Surrogate-model predictions

With ML-estimated r2SCAN, we obtain for the lanthanum–vacancy pair moving on the silicon sublattice in diamond-cubic Si (space group Fd-3m) (1+ charge state) a migration barrier of 2.72 eV.

With surrogate HSE06, we obtain for iron in an interstitial position complexed with a silicon-site vacancy in 4H-SiC (remark: shallow levels aren't counted) a transition level above valence band (-1/-2) of 2.25 eV.

Calculations on a vacancy of Hf next to interstitial N in monoclinic HfO2 (space group P21/c) with surrogate HSE06 yield a binding energy (positive if they attract) (v_Hf(0) + N_i(+3) → v_Hf–N_i(+3)) of 3.47 eV.

With ML-predicted HSE06, we obtain for a substitutional indium impurity complexed with a substitutional boron impurity in C (space group Fd-3m) a binding energy (positive if they attract) (between neutral defects) of 2.79 eV.

Calculations on a manganese dopant on an aluminum site complexed with a germanium dopant on an aluminum site in w-AlN with surrogate HSE06 yield a binding energy (positive if they attract) (Fermi level at mid-gap) of 0.6 eV.

Calculations on lithium in an interstitial position complexed with a silicon-on-nitrogen antisite in β-Si3N4 (space group P6_3/m) with surrogate HSE06 yield a binding energy (positive if they attract) (Si_N(-1) + Li_i(+1) → Si_N–Li_i(0)) of 1.12 eV.

Calculations on an oxygen-site vacancy complexed with a cadmium dopant on a zirconium site in monoclinic ZrO2 (space group P2_1/c) with estimated HSE06 (remark: shallow levels aren't counted) yield a transition level above valence band (0/-2) of 4.12 eV.

Calculations on Sb on B's site next to interstitial Cl in h-BN (space group P63/mmc) with estimated HSE06 (remark: shallow levels aren't counted) yield a transition level above valence band (+1/0) of 3.59 eV.